Surrogate-model predictions

hexagonal Pt$_{2}$Ge(10$\bar{1}$0)/cubic LuRh$_{2}$(110) by surrogate r2SCAN+rVV10 => work of interfacial separation 4 J/m²
hexagonal SrAg$_{5}$(0001)/tetragonal PbClF(001) by surrogate r2SCAN+rVV10 (remark: this method failed a lab check: work of separation) => work of interfacial separation 0.5 J/m²
cubic TiC(100)/cubic Pd$_{3}$Sn(110) by surrogate r2SCAN+rVV10 => work of interfacial separation 2.4 J/m²
orthorhombic PtGe$_{2}$(010)/tetragonal Ti$_{2}$N(111) by surrogate r2SCAN+rVV10 => work of interfacial separation 3.3 J/m²
orthorhombic BaAg$_{2}$(011)/orthorhombic Ag$_{3}$Sn(100) by surrogate r2SCAN+rVV10 => work of interfacial separation 1.3 J/m²
interface between Ga(010) and graphite-structured C(0001) by surrogate r2SCAN+rVV10 (remark: this method failed its lab check) => work of separation (WoS) 0.3 J/m²
cubic V$_{3}$Si(111)/WC-type MoP(10$\bar{1}$1) by surrogate r2SCAN+rVV10 => work of interfacial separation 4.1 J/m²
rhombohedral Sr$_{2}$NI(11$\bar{2}$0)/orthorhombic Rb$_{2}$PtS$_{2}$(011) by surrogate r2SCAN+rVV10 => work of interfacial separation 0.3 J/m²
NaTl-type LiGa(110)/orthorhombic BaCu$_{2}$Se$_{2}$(001) by surrogate r2SCAN+rVV10 (remark: this method failed a lab check: work of separation) => work of interfacial separation 1.6 J/m²
interface between Sb(0001) and NaF(110) by surrogate r2SCAN+rVV10 (remark: this method failed a lab check: a work of adhesion's change between two substrates) => work of separation (WoS) 0.2 J/m²
tetragonal FeNi(001)/hexagonal Ti$_{2}$GaC(0001) by surrogate r2SCAN+rVV10 => work of interfacial separation 4.2 J/m²
orthorhombic ScAlN$_{2}$(110) [wurtzite (10-10)]/monoclinic HfO$_{2}$(10$\bar{1}$) by surrogate r2SCAN+rVV10 => work of interfacial separation 2.6 J/m²
interface between Pd(111) and TaN-terminated Ta$_{2}$N(10$\bar{1}$1) by surrogate r2SCAN+rVV10 (remark: this method has passed no lab check, and failed one on pairs that react) => work of separation (WoS) 3.7 J/m²
R-3m Y2C(0001) on Pm-3m HoHg(100) by surrogate r2SCAN+rVV10 => work of interfacial separation 2.3 J/m²
interface between Sn(100) and Sr-terminated SrZrO$_{3}$(101) by surrogate r2SCAN+rVV10 (remark: this method failed a lab check: a work of adhesion's change between two substrates) => work of separation (WoS) 0.8 J/m²
Fm-3m RbCl(100) on I41/a CaZnF4(001) by surrogate r2SCAN+rVV10 => work of interfacial separation 0.4 J/m²
rhombohedral Bi$_{2}$Te$_{3}$(0001)/rhombohedral NaErS$_{2}$(0001) by surrogate r2SCAN+rVV10 => work of interfacial separation 0.3 J/m²
cubic LaTe(100)/orthorhombic GeSe(100) by surrogate r2SCAN+rVV10 (remark: this method failed a lab check: work of separation) => work of interfacial separation 1 J/m²
P4/nmm LaOBr(001) on R-3m CuRhO2(01-12) by surrogate r2SCAN+rVV10 => work of interfacial separation 0.6 J/m²
hexagonal Pt$_{2}$Ge(10$\bar{1}$1)/TaN(10$\bar{1}$0) (P$\bar{6}$m2) by surrogate r2SCAN+rVV10 => work of interfacial separation 1.6 J/m²
rhombohedral Al$_{2}$O$_{3}$(01$\bar{1}$2)/triclinic Ca$_{2}$V$_{2}$O$_{7}$(101) by surrogate r2SCAN+rVV10 => work of interfacial separation 1.3 J/m²
cubic YPo(100)/C15 YPt$_{2}$(110) by surrogate r2SCAN+rVV10 => work of interfacial separation 2.1 J/m²
orthorhombic Ru$_{2}$Si(001)/tetragonal Ba$_{4}$Sb$_{2}$O(001) by surrogate r2SCAN+rVV10 (remark: this method failed a lab check: work of separation) => work of interfacial separation 1.6 J/m²
hexagonal YB$_{2}$(11$\bar{2}$0)/L12 CuAu$_{3}$(100) by surrogate r2SCAN+rVV10 => work of interfacial separation 3.3 J/m²